Estimates, from a fitted model

# ML-estimated highest optical mode frequency [cm^-1]; ML-estimated thermal conductivity [W m⁻¹ K⁻¹]; ML-estimated incompressibility [GPa]; ML-estimated formation enthalpy [eV/atom]; ML-estimated Debye temperature [K]
TaN2 825, 29.2, 355, -0.83, 550
Zn2SbHO5 2067, 3.97, 109, -1.64, 410
RuW2O8 961, 4.72, 113, -1.85, 350
FeBi3 154, 4.86, 51, 0.10, 140
Pb0.4Sn0.4In0.2As0.9P0.1 253, 1.60, 48.3, -0.14, 180
DyAsIrO6 812, 5.1, 158, -2.04, 390
AgSbTe 174, 0.54, 35.0, -0.10, 150
ScPdO2 700, 89, 169, -2.49, 430
Au0.95Rh0.05 162, 147, 176, 0.04, 170
Cd5I2O4 513, 2.00, 61, -1.15, 190
Li9SiHN4 1423, 3.65, 57, -0.72, 690
HfGeAs 250, 17.8, 129, -0.80, 360
RhV2 315, 16.2, 220, -0.27, 400
LiBr0.52F0.48 303, 2.04, 40.4, -2.45, 370
K2Ni(WS4)2 496, 1.45, 21.6, -0.83, 190
NiS3In 366, 2.59, 65, -0.58, 280